Estimates, from a fitted model

# ML-estimated Debye temperature [K]; ML-estimated point of fusion [K]; ML-estimated polycrystalline Young's modulus [GPa]; ML-estimated hardness [GPa]; ML-estimated coefficient of linear thermal expansion [10⁻⁶/K]
CuMn₂O₂P₂Sr₂: 314 1578 127 5.8 15.0
Ti5H4O12: 573 1200 141 6.4 12.1
PrSSb₂: 244 1517 83 2.24 14.2
La3.9Dy0.1TiSe4O4: 273 1833 92 4.08 13.0
O₂PbZn: 234 1237 72 3.16 12.4
Cd₃NZn: 230 801 84 2.82 17.7
As₁₂Ba₁₁NiTm₂: 206 1633 59 3.04 14.8
Al1.01Co0.495Ni0.198Cu0.297: 524 1469 219 6.7 12.5
Li₀.₉₉Ag₀.₀₁InSe₂: 223 1161 37.8 1.55 9.7
Bi₂Se: 155 813 48.5 0.76 15.9
GdPt₂.₄Ir₀.₆: 248 2130 214 4.26 9.8
monoclinic CrHgO₃Rb (space group P2₁/c): 227 1217 60 3.45 15.7
Ce₂GeSn₂: 222 1455 87 2.65 14.8
Co₆Ge₆Lu: 458 1430 248 9.3 11.1
AgCrTe₂: 143 1119 48.4 1.38 11.4
WZn₂: 363 1531 223 5.7 11.5
B₈Nb₇Os₆: 485 2545 437 20.3 6.4
cubic Ag₂SnZr (space group Fm3̄m): 215 1374 93 2.41 15.3
B₂CRu: 761 2032 407 18.8 6.5
CIr₂NdSi₂: 334 2111 213 8.2 8.5
As₂CoEuFe: 251 1312 98 4.26 15.3
O₈RbW₂Yb: 336 1727 131 6.5 10.2
AgS₈Ta₅: 250 1766 112 5.6 9.4
TiPt2Ge: 204 1623 106 3.80 12.7